Throughout this document, values are a machine-learned model's estimates of what the named functional would produce, not calculations or measurements. Some random noise has been added.

What does estimated HSE06 give for the binding energy of a defect pair in Si with Al at an interstitial site next to the Ba_Si substitutional defect (remark: all defects neutral)? 3.22 eV.
System: a defect pair in SiGe, ordered as zinc blende (the real alloy is random) with Au occupying one Ge site next to substitutional Sc on the Si site; functional: estimated HSE06; binding energy (neutral pair relative to its separate neutral parts, positive if bound): about 1.2 eV.
The estimated HSE06 result for the pair dissociation energy (energy needed to split the neutral pair into isolated neutral defects) of a single S interstitial adjacent to La substituting for Si in SiGe, ordered as zinc blende (the real alloy is random) is about 2.1 eV.
The table lists the estimated HSE06 defect-defect binding energy for a single Bi atom replacing Ge directly beside one Al atom in an interstitial position in Ge (Fd-3m) (remark: all defects neutral) as 0.2 eV.
For Si (Fd-3m) containing an interstitial Ti atom attached to a single B3V defect, we find the estimated HSE06 interstitial detachment energy (cost of moving the added interstitial far from the cluster, all species neutral) to be 4.0 eV.
According to estimated HSE06, the trapping energy (energy released when the neutral cluster binds one more neutral interstitial) for one Pt atom in an interstitial position held at a vacancy with two Mg on neighbouring lattice sites in germanium equals 2.29 eV.
Evaluating the pairing energy (isolated neutral defects minus neutral pair, positive if bound) for Au on the Ge sublattice and one N atom in place of a host Ge atom side by side in SiGe, ordered as zinc blende (the real alloy is random) with estimated HSE06 gives 0.9 eV.
Using estimated HSE06, we find that the total vacancy-dopant binding energy for a single C2PV defect in germanium (remark: all defects neutral) is about 2.0 eV.
The estimated HSE06 functional places the stepwise interstitial binding energy for one Fe atom in an interstitial position attached to a vacancy with four B on neighbouring lattice sites in silicon (remark: all defects neutral) at about 2.6 eV.
Using estimated HSE06, we find that the stepwise interstitial binding energy for an interstitial vanadium atom bound to a vacant site bordered by two Sb in substitutional positions in germanium (remark: all defects neutral) is 2.50 eV.
Entry for the Cd-on-Si substitution as a nearest neighbour of interstitial B in SiGe, ordered as zinc blende (the real alloy is random): estimated HSE06 defect-pair binding energy (all species neutral, positive for attraction) = about 1.1 eV.
Here the interstitial-to-cluster binding energy for the Ru interstitial added to a single BeV defect in Si (remark: all defects neutral) is given by estimated HSE06 as 4.2 eV.
The estimated HSE06 result for the binding energy (separated minus paired, all defects neutral) of one Cu atom in place of a host Ge atom paired with the Hf_i defect at nearest-neighbour distance in SiGe is 2.85 eV.
Evaluating the binding energy (cost of moving the two defects far apart, all species neutral) for the nearest-neighbour configuration of H on the Si sublattice and the Au_Ge substitutional defect in SiGe (F-43m) with estimated HSE06 gives 0.94 eV.
The estimated HSE06 functional places the neutral-pair binding energy (positive when the pair is more stable than its separate neutral parts) for substitutional Fe on the Si site and a single Zr interstitial side by side in Si at about 2.0 eV.
